Rough figures, taken from calculations and perturbed at random

Q: What does approximate r2SCAN give for In(i) in charge state +3 in zinc-blende ZnS (remark: In r2SCAN a form with the displaced host atom further from the guest, or the host further rearranged, lies up to 0.3 eV below the lowest compact form)?
A: The migration enthalpy (in all three dimensions) is 1.29 eV.

Task: estimate the approximate r2SCAN result for vacancy-mediated Cl diffusion in LaAlO3 [R-3c] (rhombohedral, on O's site, paired with a vacancy of O, charge +1) (remark: The final single points moved r2SCAN's barrier by +0.20 eV, so it depends on the k-points, or on which electronic state a run finds).
Answer: hopping barrier for long-range diffusion (at least along [1 1 0]) 3.49 eV

Q: What does approximate r2SCAN give for Mo interstitial in charge state +2 in GaN (wurtzite, unpaired electrons: 2)?
A: The migration barrier (within the (0 0 1) plane) is 1.38 eV.

Task: estimate the approximate r2SCAN result for Mn in interstitial configuration carrying total charge +3 in InGaZnO4 (ordered crystalline, unpaired electrons: 4) (remark: In r2SCAN a form with the displaced host atom further from the guest, or the host further rearranged, lies up to 0.1 eV below the lowest compact form).
Answer: energy barrier for diffusion (excluding formation) (along [0 1 0]) 1.14 eV

Task: estimate the approximate r2SCAN result for Sn(i) [+2] in BN [P63/mmc] (hexagonal).
Answer: migration energy (within the (0 0 1) plane) 0.27 eV

Task: estimate the approximate r2SCAN result for the interstitial Ga atom [+1] in Al2O3 (θ-phase).
Answer: migration barrier (along [0 1 0]) 0.37 eV

Q: What does approximate r2SCAN give for H in interstitial configuration in bcc Ta?
A: The migration energy (in all three dimensions) is 0.41 eV.

Task: estimate the approximate r2SCAN result for Be_i, q = +2 in rock-salt MgO.
Answer: hopping barrier for long-range diffusion (in all three dimensions) 2.64 eV

Task: estimate the approximate HSE06 result for Mg_int with charge +2 in MoS2 (bulk 2H).
Answer: energy barrier for diffusion (excluding formation) (within the (0 0 1) plane) 1.34 eV

Q: What does approximate r2SCAN give for the As interstitial [+3] in GeO2 [P42/mnm] (rutile)?
A: The migration enthalpy (along [0 1 0]) is 1.63 eV.

Task: estimate the approximate HSE06 result for In on interstitial sites with charge +1 in HfZrO4 (ordered ferroelectric).
Answer: diffusion barrier (along [1 0 0]) 1.52 eV

Task: estimate the approximate r2SCAN result for substitutional B on the C sublattice diffusing with a C vacancy in the +1 charge state in SiC (4H).
Answer: hopping barrier for long-range diffusion (within the (0 0 1) plane) 5.42 eV